Surrogate-model predictions (not first-principles results):

ML-r2SCAN run on tetragonal KSrP [P4/nmm] finished: formation energy from the elements = -0.86 eV per atom
ML-r2SCAN run on AuPb–amorphous Al2O3 interface, with 7 O/nm² at the interface (remark: a learned potential made the glass; this method failed a lab check) finished: EWF = 5.31 eV
ML-r2SCAN+rVV10 with HSE06 band edges run on HfMo2(110) contact to YCuS2(100) (remark: this method failed a lab check) finished: electron Schottky barrier = 0.77 eV
ML-r2SCAN+rVV10 run on rhombohedral RbAgBi2SnS5 [R3m] finished: shear modulus = 19.0 GPa
ML-r2SCAN+rVV10 run on monoclinic C8H18Cl4P2O4Pt [P2_1/c] finished: predicted band gap = 2.92 eV
ML-r2SCAN+rVV10 run on monoclinic Po2Te [C2] (remark: without LO-TO splitting) finished: highest-frequency Γ mode without LO–TO splitting = 135 cm-1
ML-r2SCAN+rVV10 run on amorphous Sr-Hf-Si-Nb-O (cation ratio Sr:Hf:Si:Nb = 50:22:16:12) (remark: a learned potential made the glass) finished: per-atom formation energy = -3.33 eV per atom
ML-HSE06+D3 run on CS2 [R-3m] finished: electronic contribution to the dielectric constant = 3.76
ML-r2SCAN with hybrid band edges run on amorphous Nb0.8Ca0.2O2.2 in contact with Ge (remark: a learned potential made the glass; this method failed a lab check) finished: conduction band discontinuity (Nb0.8Ca0.2O2.2 relative to Ge) = 1.36 eV
ML-r2SCAN+rVV10 run on orthorhombic Tl2TaSCl5 [Pca2_1] finished: CBM effective mass = 2.07 m₀
ML-HSE06+SOC run on ZnCdSe (Zn content 18.75%)–CdS heterointerface, (110) orientation, at the in-plane lattice constant of GaSb (remark: this method failed a lab check) finished: valence band discontinuity ΔE_v (positive if higher in Zn0.1875Cd0.8125Se) = 0.41 eV
ML-r2SCAN run on Bi2MgO [P63/mmc] finished: electron-phonon resistivity at 300 K = 33.9 μΩ-cm
ML-r2SCAN+rVV10 run on BL ZnC4H2O4(H2O)2 (remark: this method failed a lab check) finished: ideal work of separation = 0.621 J/m²
ML-r2SCAN, from the Fermi surface run on YPdB2 [Cmcm] finished: average plasma frequency = 4.20 eV
ML-r2SCAN run on monoclinic Nb2Ni2Pd3 [C2/m] finished: Drude plasma frequency = 3.23 eV
ML-PBEsol run on trigonal KMgCoH6 [P312] finished: formation energy from the elements = -0.25 eV per atom
ML-r2SCAN+rVV10 run on I4/m Nb5Se4(100) on F-43m AlP(110) (remark: this method failed a lab check) finished: work of separation W_sep = 0.49 J/m²
ML-r2SCAN run on trigonal Li2Cr2HAsO10 [P3_2] finished: CBM effective mass = 9.1 m₀
ML-r2SCAN run on cubic Cs2SiH6 [Fm-3m] finished: K_0 = 14.2 GPa
ML-HSE06 on a learned potential's paths run on tetragonal AgMg2GaS4 [I-42m], Ag vacancy migration, ion charge: 1, path: the easiest finished: barrier height for migration = 1.34 eV
ML-r2SCAN+rVV10 run on Cs2K3H5 [C2/m] finished: hole mass = 1.69 m₀
ML-r2SCAN+rVV10 with HSE06 band edges run on trigonal Al3Cr2Cd3FeTe9 [P3m1], Te vacancy defect (Vac_Te), in the growth regime where the defect forms most readily (remark: further charges may be stable) finished: midgap formation energy = 1.87 eV
ML-r2SCAN run on monoclinic RbSbO2(110) surface [C2/c] finished: valence band maximum below the vacuum level = 3.46 eV
ML-r2SCAN+rVV10 run on orthorhombic Sr2MnSb7 [Fmm2] finished: predicted band gap = 0.00 eV
ML-r2SCAN run on tetragonal LaRh4Zn8 [I4/mmm] finished: predicted band gap = 0.00 eV
ML-HSE06 run on Mn3WO6 [R-3], (01-12) surface, from the bulk band edges finished: valence band maximum below the vacuum level = 5.24 eV
ML-HSE06 run on Al2Si4O10(O2) [P-1] finished: predicted band gap = 5.66 eV
ML-r2SCAN+rVV10 with HSE06 band edges run on SiSe2(110) on a MgAs4(101) substrate finished: valence band discontinuity ΔE_v (positive if higher in SiSe2) = -1.59 eV
ML-r2SCAN with HSE06's shift run on amorphous La-Al-Ba-O (cation ratio La:Al:Ba = 57:23:20) (remark: a learned potential made the glass; this method failed a lab check) finished: predicted optical gap E_opt from Tauc extrapolation = 4.95 eV
ML-r2SCAN run on ScGa in contact with H-terminated diamond(100) finished: interface energy = 1.51 J/m²
ML-r2SCAN run on tetragonal KAlTe2(112) surface [I4/mcm], from the bulk band edges finished: valence band maximum below the vacuum level = 5.00 eV
ML-r2SCAN+U run on ScCr(BO3)2 [R-3] finished: predicted band gap = 3.26 eV